These calculated values have been blurred a little, so none is exact

Q: What does approximate HSE06 give for Ge on La's site next to interstitial H in hexagonal La2O3 (P-3m1) (remark: the host may rearrange around Ge_La–H_i(-2); some electrons of Ge_La–H_i(-3) may be the host's own; the host may rearrange around Ge_La–H_i(-3))?
A: The transition level below conduction band (-2/-3) is 0.02 eV.

Q: What does approximate HSE06 give for the Na–S complex (Na_i–S_O) in α-quartz silica (P3_221) (remark: S_O–Na_i(+3) may not be converged; the host may rearrange around S_O–Na_i(+3))?
A: The transition level below conduction band (+3/0) is 5.81 eV.

Q: What does approximate HSE06 give for Zr on Al's site next to interstitial H in α-Al2O3 (R-3c)?
A: The transition level below conduction band (+2/0) is 3.68 eV.

Task: estimate the approximate HSE06 result for the B–B complex (BSi–BSi) in 4H-silicon carbide.
Answer: transition level below conduction band (0/-1) 2.39 eV

Q: What does approximate HSE06 give for the Sb–C complex (SbSi–CSi) in silicon (Si)?
A: The transition level below conduction band (0/-1) is 0.35 eV.

Q: What does approximate HSE06 give for the vacancy–F complex (VO–FO) in alpha-beryllium oxide (remark: F_O–v_O(-2) has rearranged away from the named sites)?
A: The transition level below conduction band (-1/-2) is 2.03 eV.

Task: estimate the approximate HSE06 result for the O–H complex (O_i–H_i) in monoclinic hafnium oxide.
Answer: transition level below conduction band (+2/+1) 5.04 eV

Task: estimate the approximate HSE06 result for the Si–Ge complex (SiZr–GeZr) in monoclinic zirconia (P2_1/c).
Answer: transition level below conduction band (+1/0) 4.77 eV

Task: estimate the approximate HSE06 result for the vacancy–N complex (VIn–NP) in indium phosphide (InP) (remark: N_P–v_In(+1) can rearrange into a lower defect; the host may rearrange around N_P–v_In(+1); N_P–v_In can rearrange into a lower defect).
Answer: transition level below conduction band (+1/-2) 0.12 eV

Task: estimate the approximate HSE06 result for the Ta–Sr complex (TaHf–SrHf) in HZO (HfZrO4) (Pc) (chemically ordered alloy) (remark: some electrons of Sr_Hf–Ta_Hf(-5) may be the host's own; Sr_Hf–Ta_Hf(-5) may not be converged; Sr_Hf–Ta_Hf(-6) can rearrange into a lower defect; some electrons of Sr_Hf–Ta_Hf(-6) may be the host's own; Sr_Hf–Ta_Hf(-6) may not be converged).
Answer: transition level below conduction band (-5/-6) -0.01 eV

Q: What does approximate HSE06 give for N on O's site next to N on O's site in alpha-quartz GeO2 (P3121)?
A: The transition level below conduction band (0/-2) is 0.84 eV.

Q: What does approximate HSE06 give for a Mn-on-Al substitution (MnAl) in aluminum nitride (AlN)?
A: The transition level below conduction band (+2/+1) is 4.63 eV.

Q: What does approximate HSE06 give for the Mg–C complex (MgSi–CSi) in β-silicon nitride?
A: The transition level below conduction band (-1/-2) is 3.74 eV.

Task: estimate the approximate HSE06 result for the Re–P complex (ReW–PSe) in 2H-tungsten diselenide (remark: at or just beyond a band edge in HSE06).
Answer: transition level below conduction band (0/-1) 0.44 eV

Q: What does approximate HSE06 give for a vacant Ti site (VTi) in rutile titanium dioxide (P4_2/mnm) (remark: sensitive to the host's soft mode; the host may rearrange around v_Ti(0))?
A: The transition level below conduction band (0/-4) is 2.35 eV.